H6COsBr3N is described by an ML-estimated surface electron affinity of 4.34 eV.